Estimates for ideal, clean interfaces

Calculations on TiN(100) [Fm-3m] on top of Pt<sub>6</sub>Si<sub>5</sub>(001) [P2<sub>1</sub>/m] with ML-predicted r²SCAN+rVV10 yield a work of separation (WoS) of 1.85 J/m^2.

Calculations on Co<sub>2</sub>AlSi<sub>2</sub>(0001) [P-3m1] on top of Bi<sub>12</sub>SiO<sub>20</sub>(110) [I23] with ML-predicted r²SCAN+rVV10 (remark: this method failed a lab check: work of separation) yield a work of separation (WoS) of 0.99 J/m^2.

Calculations on PtS(110) [P4<sub>2</sub>/mmc] on top of Cu<sub>2</sub>ZnSiS<sub>4</sub>(010) [Pmn2<sub>1</sub>] with ML-predicted r²SCAN+rVV10 yield a work of separation (WoS) of 0.7 J/m^2.

With ML-predicted r²SCAN+rVV10, we obtain for P6/mmm SrAg5(0001) on P6/mmm BaAg5(0001) a work of separation (WoS) of 2.08 J/m^2.

With ML-predicted r²SCAN+rVV10, we obtain for Tc(10-10) [P6<sub>3</sub>/mmc] on top of InSiTe<sub>3</sub>(0001) [P-31m] (remark: this method failed a lab check: work of separation) a work of separation (WoS) of 1.86 J/m^2.

With ML-predicted r²SCAN+rVV10, we obtain for WSi<sub>2</sub>(110) [I4/mmm] on top of HoHg(111) [Pm-3m] a work of separation (WoS) of 2.81 J/m^2.

With ML-predicted r²SCAN+rVV10, we obtain for Ta<sub>2</sub>N(10-10) [P-31m] on top of Ni<sub>3</sub>B(011) [Pnma] a work of separation (WoS) of 4.54 J/m^2.

With ML-predicted r²SCAN+rVV10, we obtain for K(110) deposited on Al<sub>2</sub>O<sub>3</sub>(0001) (corundum structure) (remark: this method failed a lab check: a work of adhesion's change between two substrates) an interfacial cleavage energy of 0.81 J/m^2.

Calculations on GeSb<sub>2</sub>Te<sub>4</sub>(0001) [R-3m] on top of LiCl(100) [Fm-3m] with ML-predicted r²SCAN+rVV10 yield a work of separation (WoS) of 0.25 J/m^2.

With ML-predicted r²SCAN+rVV10, we obtain for YSi<sub>2</sub>(103) [I4<sub>1</sub>/amd] on top of CsCuO(110) [Cmcm] (remark: this method failed a lab check: work of separation) a work of separation (WoS) of 0.35 J/m^2.

Calculations on SrRuO<sub>3</sub>(010) [Pnma] on top of ZnS(100) [F-43m] with ML-predicted r²SCAN+rVV10 (remark: this method failed a lab check: work of separation) yield a work of separation (WoS) of 1.62 J/m^2.

With ML-predicted r²SCAN+rVV10, we obtain for WSi<sub>2</sub>(101) [I4/mmm] on top of V<sub>2</sub>GaC(0001) [P6<sub>3</sub>/mmc] a work of separation (WoS) of 4.58 J/m^2.